Estimated by a model fitted to DFT

Task: estimate the ML-r²SCAN+rVV10 result for P42/mnm Ti2N(110) on Imma Ca3GeO(121) (remark: this method failed a lab check: work of separation).
Answer: separation work 1.95 J/m²

Task: estimate the ML-r²SCAN+rVV10 result for tetragonal BaHfN₂(001) on a trigonal CaMg₂Bi₂(0001) substrate.
Answer: separation work 0.9 J/m²

Q: What does ML-r²SCAN+rVV10 give for I4/mmm NbPd3(001) on I4/mmm SrGa4(103)?
A: The separation work is 2.8 J/m².

Task: estimate the ML-r²SCAN+rVV10 result for cubic InP(100) on a rhombohedral LiRhO₂(10-14) substrate.
Answer: separation work 1.5 J/m²

Task: estimate the ML-r²SCAN+rVV10 result for Fm-3m Ag(100) on Fm-3m Au(110).
Answer: separation work 2.25 J/m²

Task: estimate the ML-r²SCAN+rVV10 result for tetragonal InGaAs₂(100) [zincblende (110)] on an orthorhombic Sr₂In₂O₅(100) substrate.
Answer: separation work 2.05 J/m²

Q: What does ML-r²SCAN+rVV10 give for Fm-3m NdTe(100) on P-4m2 CdZnTe2(100) [zincblende (110)] (remark: this method failed a lab check: work of separation)?
A: The separation work is 0.67 J/m².

Task: estimate the ML-r²SCAN+rVV10 result for Pm-3m FeNi3(110) on R-3m Ge4As2Te7(0001) (remark: this method failed a lab check: work of separation).
Answer: separation work 1.92 J/m²

Q: What does ML-r²SCAN+rVV10 give for hexagonal ZrTe(11-20) on a hexagonal Mo₂GaC(0001) substrate?
A: The separation work is 2.89 J/m².

Task: estimate the ML-r²SCAN+rVV10 result for C2/m Ni3Sn4(001) on P-3m1 Ag2F(01-11).
Answer: separation work 1.52 J/m²

Task: estimate the ML-r²SCAN+rVV10 result for Cmcm CrB(010) on I-42d AgGaS2(101) (remark: this method failed a lab check: work of separation).
Answer: separation work 2.39 J/m²

Q: What does ML-r²SCAN+rVV10 give for rhombohedral GeTe(11-20) on a tetragonal AgAlS₂(101) substrate?
A: The separation work is 0.67 J/m².

Q: What does ML-r²SCAN+rVV10 give for cubic NiSi₂(111) on a hexagonal Tc(10-10) substrate?
A: The separation work is 3.77 J/m².

Q: What does ML-r²SCAN+rVV10 give for cubic Nb₃Al₂C(110) on a SiO₂(100) (P4₁2₁2) substrate (remark: this method failed a lab check: work of separation)?
A: The separation work is 2.75 J/m².

Task: estimate the ML-r²SCAN+rVV10 result for rhombohedral PdCoO₂(01-12) on an orthorhombic Zn₂SnO₄(100) [spinel (110)] substrate (remark: this method failed a lab check: work of separation).
Answer: separation work 1.43 J/m²

Q: What does ML-r²SCAN+rVV10 give for Fm-3m ScB12(110) on P-3m1 Ni2In3(01-11)?
A: The separation work is 2.63 J/m².

Q: What does ML-r²SCAN+rVV10 give for Fm-3m YB12(111) on Fm-3m Ag(111)?
A: The separation work is 2.28 J/m².

Q: What does ML-r²SCAN+rVV10 give for cubic Mo₃Ga(100) on a tetragonal In(001) substrate?
A: The separation work is 2.81 J/m².

Q: What does ML-r²SCAN+rVV10 give for cubic LaZn(110) on a hexagonal V₂AlC(0001) substrate?
A: The separation work is 3.13 J/m².

Task: estimate the ML-r²SCAN+rVV10 result for Au(111) on LiF(001) (rock salt structure) (remark: this method failed a lab check: a work of adhesion's change between two substrates).
Answer: ideal work of separation (W_sep) 0.41 J/m²

Q: What does ML-r²SCAN+rVV10 give for cubic ScPt(111) on a cubic CaO(100) substrate (remark: this method failed a lab check: work of separation)?
A: The separation work is 1.12 J/m².

Task: estimate the ML-r²SCAN+rVV10 result for R-3m MoB2(10-14) on Cmcm YSi(010).
Answer: separation work 2.35 J/m²

Q: What does ML-r²SCAN+rVV10 give for cubic NdTe(100) on a tetragonal ZnF₂(110) substrate (remark: this method failed a lab check: work of separation)?
A: The separation work is 1.08 J/m².

Q: What does ML-r²SCAN+rVV10 give for cubic LaB₆(111) on a cubic MgAl₂O₄(111) substrate (remark: this method failed a lab check: work of separation)?
A: The separation work is 1.85 J/m².

Task: estimate the ML-r²SCAN+rVV10 result for cubic CoAl(110) on a tetragonal SmSF(001) substrate (remark: this method failed a lab check: work of separation).
Answer: separation work 1.42 J/m²

Q: What does ML-r²SCAN+rVV10 give for orthorhombic YCuS₂(100) on a tetragonal Ca₄P₂O(110) substrate?
A: The separation work is 0.48 J/m².

Task: estimate the ML-r²SCAN+rVV10 result for P63/mmc Tc(10-11) on P63/mmc MoSe2(0001) (remark: this method failed a lab check: work of separation).
Answer: separation work 1.59 J/m²

Q: What does ML-r²SCAN+rVV10 give for W(110) (Im-3m) on a cubic LaMg₃(100) substrate?
A: The separation work is 2.66 J/m².

Task: estimate the ML-r²SCAN+rVV10 result for Ba(110) on TiSi2(111) (C49 structure) (remark: this method has passed no lab check, and failed one on pairs that react).
Answer: ideal work of separation (W_sep) 1.94 J/m²

Q: What does ML-r²SCAN+rVV10 give for hexagonal WC(10-10) on an orthorhombic VB(001) substrate?
A: The separation work is 5.22 J/m².

Task: estimate the ML-r²SCAN+rVV10 result for hexagonal ScB₂(10-11) on an orthorhombic AuSn₄(001) substrate.
Answer: separation work 1.64 J/m²

Q: What does ML-r²SCAN+rVV10 give for hexagonal Sc₅Ge₃(10-10) on a rhombohedral NaHoS₂(10-14) substrate (remark: this method failed a lab check: work of separation)?
A: The separation work is 1.5 J/m².